Approximate values from a learned model for known or invented materials.

RbNa2TaO4 in #121, absolute temperature 300 K; ML-DFT (r2SCAN); phonon thermal conductivity of the isotopically pure crystal 2.65 W m⁻¹ K⁻¹
CuAlO2(01−12)/Zn(0001) interface; ML-r2SCAN+rVV10 with HSE06 band edges; barrier height ΦBn 1.42 eV
Fe48BeGe15 in #42, (012) surface plane; ML-RPBE; hydrogen adsorption energy calculated with the RPBE functional -0.66 eV
Y4Mg3Ag3Pt8 in #123; ML-DFT (r2SCAN); ħω_p 4.38 eV